These calculated values have been blurred a little, so none is exact.

Note that the approximate r²SCAN+rVV10 interfacial work of separation for Cc Cu2SiS3(010) on R-3m SrZrN2(10-14) is about 1.4 J m-2.
The approximate r²SCAN+rVV10 value of the interfacial work of separation for triclinic Nb₂Se₉(001) with a tetragonal Ba₄As₂O(001) overlayer is about 1.09 J m-2.
For Cu(111) on KBr(110) (rock salt structure) (remark: this method failed a lab check: a work of adhesion's change between two substrates), the interfacial work of separation at the approximate r²SCAN+rVV10 level of theory is about 0.92 J m-2.
The approximate r²SCAN+rVV10 interfacial work of separation for I4/mcm CuAl2(211) on R-3m RbNdO2(10-14) (remark: this method failed a lab check: work of separation) is about 0.78 J m-2.
For bixbyite Lu₂O₃(110) with a SiC(110) (F4̄3m) overlayer, the interfacial work of separation expected from approximate r²SCAN+rVV10 is 2.4 J m-2.
In the case of Mo(110) on FeSi-structured RhSi(001), the interfacial work of separation from approximate r²SCAN+rVV10 is 4.2 J m-2.
For hexagonal Mo₂GaC(0001) with a WC-type ZrTe(101̄0) overlayer, the interfacial work of separation expected from approximate r²SCAN+rVV10 is about 2.49 J m-2.
Turning to orthorhombic LaYO₃(110) with a hexagonal InGaO₃(0001) overlayer, the approximate r²SCAN+rVV10 interfacial work of separation amounts to about 2.98 J m-2.
As for tetragonal TaMoN(001) with a cubic Ca(100) overlayer, the interfacial work of separation with approximate r²SCAN+rVV10 comes out at about 1.4 J m-2.
The approximate r²SCAN+rVV10 data give the interfacial work of separation for cubic ScPt₃(100) with a monoclinic CuAl(001) overlayer as about 5.1 J m-2.
For I222 Ag2BaSnSe4(001) on Fm-3m NaF(100), the interfacial work of separation expected from approximate r²SCAN+rVV10 is 0.47 J m-2.
